Estimated by a model fitted to DFT

One Ge atom in place of a host In atom immediately neighbouring S occupying one As site in In0.5Ga0.5As, with In and Ga in alternate (001) planes (the real alloy is mostly random) was studied in estimated HSE06 (remark: shallow levels aren't counted), where its E(+2/0) − E_VBM equals 0.47 eV.
Within ML-estimated HSE06, substitutional Te on the Si site paired with Ag substituting for Si at nearest-neighbour distance in diamond cubic Si (Fd-3m) (remark: shallow levels aren't counted) is found to have a 0/-1 level, VBM-referenced of 0.91 eV.
Within ML-predicted HSE06, a complex of phosphorus replacing an oxygen atom and a nickel interstitial in monoclinic HfO2 (P21/c) (remark: shallow levels aren't counted) is found to have a +1/0 ionization level above the VBM of 2.67 eV.
Substitutional Zn on the Ge site and As on the Ge sublattice on neighbouring sites in diamond-cubic Ge (Fd-3m) was studied in ML-predicted HSE06, where its binding energy (positive if they attract) (As_Ge(+1) + Zn_Ge(-2) → As_Ge–Zn_Ge(-1)) equals 0.87 eV.
Substitutional W on the Ga sublattice beside Al substituting for Ga in β-Ga2O3 was studied in estimated HSE06 (remark: shallow levels aren't counted), where its +2/+1 level relative to the VBM equals 2.4 eV.
Vacancy-mediated vanadium diffusion on the Si sublattice in hexagonal silicon carbide (SiC) (P6_3mc) (4H, singly positive) was studied in surrogate DFT-HSE06, where its migration barrier equals 6.21 eV.
Interstitial K next to an O interstitial in α-Al2O3 was studied in surrogate HSE06 (remark: shallow levels aren't counted), where its +2/+1 thermodynamic level below the CBM equals 7.34 eV.
The 1NN complex of Zr occupying one Ti site with one Ga atom in place of a host Ti atom in rutile TiO2 (P42/mnm) was studied in surrogate HSE06, where its binding energy (attraction positive) for Ga_Ti(0) + Zr_Ti(0) → Ga_Ti–Zr_Ti(0) equals 0 eV.
S in place of one O atom beside Fe on the Si site in α-quartz SiO2 was studied in surrogate HSE06 (remark: shallow levels aren't counted), where its transition level above valence band (+1/0) equals 2.11 eV.
Ge on Ti's site next to P on Ti's site in tetragonal SrTiO3 (I4/mcm) was studied in ML-predicted HSE06, where its binding energy (positive if they attract) (between neutral defects) equals -0.05 eV.
As occupying one O site with Zr on the Y sublattice as its nearest neighbour in cubic Y2O3 (Ia-3) was studied in estimated HSE06, where its binding energy (positive if they attract) (between neutral defects) equals 3.26 eV.
Within ML-predicted HSE06, a Te atom occupying a N site beside Cl in place of one N atom in hexagonal GaN (remark: shallow levels aren't counted) is found to have an energy of the +3/+1 transition above the valence band top of 2.62 eV.